Estimates for ideal, clean interfaces

formula	theory	remark	result
Pd7Se4 (110) on an AuZn (110) substrate	estimated r²SCAN+rVV10	-	work of separation (WoS) 2.05 J m-2
LaRu2 (110) on a perovskite CaSnO3 (100) substrate	estimated r²SCAN+rVV10	this method failed a lab check: work of separation	work of separation (WoS) 2.88 J m-2
YRh2 (111) on a NbB (111) substrate	estimated r²SCAN+rVV10	-	work of separation (WoS) 3.74 J m-2
Pm-3m FeCo(110) on Pm-3m LuMg(100)	estimated r²SCAN+rVV10	-	work of separation (WoS) 3.41 J m-2
SiS2 (110) on a ZnGeP2 (100) substrate	estimated r²SCAN+rVV10	-	work of separation (WoS) 0.21 J m-2
Fm-3m DyH2(110) on R-3m B13C2(01-12)	estimated r²SCAN+rVV10	-	work of separation (WoS) 3.29 J m-2
CoSi2 (111) on a CdZnTe2 (112) [zincblende (110)] substrate	estimated r²SCAN+rVV10	this method failed a lab check: work of separation	work of separation (WoS) 0.67 J m-2
Ca3BN3 (110) on a SeO2 (100) substrate	estimated r²SCAN+rVV10	-	work of separation (WoS) 1 J m-2
Li (111) on a TaO2 (100) substrate	estimated r²SCAN+rVV10	-	work of separation (WoS) 1.41 J m-2
Al (111) on a NaRhO2 (0001) substrate	estimated r²SCAN+rVV10	this method failed a lab check: work of separation	work of separation (WoS) 0.71 J m-2
Sn (101) on a TbNiSb (110) substrate	estimated r²SCAN+rVV10	this method failed a lab check: work of separation	work of separation (WoS) 1.49 J m-2
CdO (100) on a BiNbO4 (110) substrate	estimated r²SCAN+rVV10	-	work of separation (WoS) 1.05 J m-2
P63mc BeO(10-10) on Fm-3m KCl(110)	estimated r²SCAN+rVV10	-	work of separation (WoS) 0.47 J m-2
cubic GaN (111)A on a CdCl2 (0001) substrate	estimated r²SCAN+rVV10	-	work of separation (WoS) 0.68 J m-2
SnO2 (100) with an In (101) overlayer	estimated r²SCAN+rVV10	this method failed a lab check: a work of adhesion's change between two substrates	interfacial cleavage energy 1.01 J m-2
Pt (110) on a CaS (100) substrate	estimated r²SCAN+rVV10	this method failed a lab check: work of separation	work of separation (WoS) 2.16 J m-2
R-3m Bi(01-15) on P6/mmm YSi2(11-20)	estimated r²SCAN+rVV10	-	work of separation (WoS) 0.68 J m-2
bcc W (110) on a Sb (0001) substrate	estimated r²SCAN+rVV10	-	work of separation (WoS) 1.91 J m-2
MgAg (100) on an Ir2Si (001) substrate	estimated r²SCAN+rVV10	-	work of separation (WoS) 3.01 J m-2
BaSiN2 (010) on a BiAlO3 (11-20) substrate	estimated r²SCAN+rVV10	-	work of separation (WoS) 0.82 J m-2
Ti5Te4 (110) on a LaOCl (001) substrate	estimated r²SCAN+rVV10	this method failed a lab check: work of separation	work of separation (WoS) 0.28 J m-2
MnIr (110) on a GeSe (100) substrate	estimated r²SCAN+rVV10	this method failed a lab check: work of separation	work of separation (WoS) 1.99 J m-2
SrHg (111) on a 4H SiC (11-20) substrate	estimated r²SCAN+rVV10	this method failed a lab check: work of separation	work of separation (WoS) 1.83 J m-2
Nb3Sn (110) on a Na (110) substrate	estimated r²SCAN+rVV10	-	work of separation (WoS) 1.23 J m-2
LaPd3 (111) on a VH2 (111) substrate	estimated r²SCAN+rVV10	-	work of separation (WoS) 2.22 J m-2
Ge (110) on an ErAuSn (110) substrate	estimated r²SCAN+rVV10	-	work of separation (WoS) 1.97 J m-2
Ti3Se4 (10-10) on a V2GaC (0001) substrate	estimated r²SCAN+rVV10	-	work of separation (WoS) 2.66 J m-2
SnO2 (110) on a RbDyS2 (11-20) substrate	estimated r²SCAN+rVV10	-	work of separation (WoS) 1.07 J m-2
ε-TaN-structured TaN (11−20) with a Ga (010) overlayer	estimated r²SCAN+rVV10	this method has passed no lab check, and failed one on pairs that react	interfacial cleavage energy 1.44 J m-2
P4/mmm Sr2Nb5O9(001) on Pnma SrCaGe(001)	estimated r²SCAN+rVV10	this method failed a lab check: work of separation	work of separation (WoS) 1.53 J m-2
Cu2O (110) on a Sr3BiN (110) substrate	estimated r²SCAN+rVV10	-	work of separation (WoS) 2.19 J m-2
MoO2 (−101) with a Ba (110) overlayer	estimated r²SCAN+rVV10	this method has passed no lab check, and failed one on pairs that react	interfacial cleavage energy 2.21 J m-2